Surrogate-model predictions

We ran ML-predicted r2SCAN+rVV10 on Mo3Ga (100) on a ScAl3 (110) substrate and found that its work per unit area to separate the interface into two free surfaces is 3.5 J/m². We ran ML-predicted r2SCAN+rVV10 on F-43m BAs(110) on C2/m Sc2Si2O7(010) and found that its work per unit area to separate the interface into two free surfaces is 0.45 J/m². We ran ML-predicted r2SCAN+rVV10 on Fd-3m YNi2(110) on Fm-3m Cs2SnCl6(110) (remark: this method failed a lab check: work of separation) and found that its work per unit area to separate the interface into two free surfaces is 1.55 J/m². When NaBiO3 (0001) on a SnSb2Te4 (0001) substrate is calculated with ML-predicted r2SCAN+rVV10, the work per unit area to separate the interface into two free surfaces is 0.3 J/m². We ran ML-predicted r2SCAN+rVV10 on Pd4Se (100) on a CaI2 (0001) substrate (remark: this method failed a lab check: work of separation) and found that its work per unit area to separate the interface into two free surfaces is 0.62 J/m². When P42/nmc ZrO2(001) on Fm-3m Xe(110) is calculated with ML-predicted r2SCAN+rVV10, the work per unit area to separate the interface into two free surfaces is 0.17 J/m². When SnSe (100) [Pnma] on a Ge2As2Te5 (0001) substrate is calculated with ML-predicted r2SCAN+rVV10, the work per unit area to separate the interface into two free surfaces is 0.33 J/m². We ran ML-predicted r2SCAN+rVV10 on Pd7Se4 (100) on an YAg (110) substrate and found that its work per unit area to separate the interface into two free surfaces is 3.18 J/m². We ran ML-predicted r2SCAN+rVV10 on TaRu (101) on a Mg3NF3 (100) substrate (remark: this method failed a lab check: work of separation) and found that its work per unit area to separate the interface into two free surfaces is 2.24 J/m². We ran ML-predicted r2SCAN+rVV10 on Fm-3m Co2MnAl(100) on P63/mmc Ti(10-11) and found that its work per unit area to separate the interface into two free surfaces is 4.98 J/m². We ran ML-predicted r2SCAN+rVV10 on PrH2 (111) on an InVO4 (010) substrate (remark: this method failed a lab check: work of separation) and found that its work per unit area to separate the interface into two free surfaces is 1.97 J/m². We ran ML-predicted r2SCAN+rVV10 on VTc (111) on a LaNi2 (111) substrate and found that its work per unit area to separate the interface into two free surfaces is 3.16 J/m². When TeO3 (01-12) on a ferroelectric orthorhombic ZrO2 (100) substrate is calculated with ML-predicted r2SCAN+rVV10, the work per unit area to separate the interface into two free surfaces is 2.6 J/m². When Pd3Sn (110) on a tetragonal YSi2 (103) substrate is calculated with ML-predicted r2SCAN+rVV10, the work per unit area to separate the interface into two free surfaces is 3.17 J/m². We ran ML-predicted r2SCAN+rVV10 on PtSi (101) on an AlB2 (0001) substrate and found that its work per unit area to separate the interface into two free surfaces is 3.02 J/m². When GeS (100) on a cubic CuI (100) substrate is calculated with ML-predicted r2SCAN+rVV10, the work per unit area to separate the interface into two free surfaces is 0.38 J/m². We ran ML-predicted r2SCAN+rVV10 on TaSb2 (10-1) on a ZrRh3 (111) substrate and found that its work per unit area to separate the interface into two free surfaces is 2.59 J/m². When Pm (0001) on a Ni3Sn4 (100) substrate is calculated with ML-predicted r2SCAN+rVV10, the work per unit area to separate the interface into two free surfaces is 3.2 J/m². We ran ML-predicted r2SCAN+rVV10 on Sc3InN (110) on a PdGa (110) substrate and found that its work per unit area to separate the interface into two free surfaces is 3.03 J/m². When RuSi (100) on an YTaO4 (001) substrate is calculated with ML-predicted r2SCAN+rVV10, the work per unit area to separate the interface into two free surfaces is 1.14 J/m². We ran ML-predicted r2SCAN+rVV10 on HfC (100) on a TaB (010) substrate and found that its work per unit area to separate the interface into two free surfaces is 6.05 J/m². When NiAl (110) on a Pr2O2S (01-11) substrate is calculated with ML-predicted r2SCAN+rVV10 (remark: this method failed a lab check: work of separation), the work per unit area to separate the interface into two free surfaces is 0.99 J/m². We ran ML-predicted r2SCAN+rVV10 on Ge2As2Te5 (0001) on a Pd3P2S8 (0001) substrate and found that its work per unit area to separate the interface into two free surfaces is 0.17 J/m². When CuTe (001) on a Ba3SnO (100) substrate is calculated with ML-predicted r2SCAN+rVV10, the work per unit area to separate the interface into two free surfaces is 1.35 J/m². When Sc5Si3 (0001) on a HfC (100) substrate is calculated with ML-predicted r2SCAN+rVV10, the work per unit area to separate the interface into two free surfaces is 1.98 J/m². We ran ML-predicted r2SCAN+rVV10 on Imm2 Cu2SnTe3(121) on P42/mnm TaO2(100) and found that its work per unit area to separate the interface into two free surfaces is 0.82 J/m². When Pd7Se4 (010) on a MoGe2 (101) substrate is calculated with ML-predicted r2SCAN+rVV10, the work per unit area to separate the interface into two free surfaces is 2.92 J/m². When TaSi2 (0001) on a GeSb2Te4 (0001) substrate is calculated with ML-predicted r2SCAN+rVV10 (remark: this method failed a lab check: work of separation), the work per unit area to separate the interface into two free surfaces is 1.01 J/m². When fcc Co (100) on a Ni3C (11-23) substrate is calculated with ML-predicted r2SCAN+rVV10, the work per unit area to separate the interface into two free surfaces is 4.72 J/m². When LaMg3 (111) on a Ta (110) substrate is calculated with ML-predicted r2SCAN+rVV10, the work per unit area to separate the interface into two free surfaces is 2.63 J/m². When Re (0001) on a CoGe (100) substrate is calculated with ML-predicted r2SCAN+rVV10, the work per unit area to separate the interface into two free surfaces is 4.08 J/m². When Ti3B4 (001) on a TiRe (100) substrate is calculated with ML-predicted r2SCAN+rVV10, the work per unit area to separate the interface into two free surfaces is 8.04 J/m².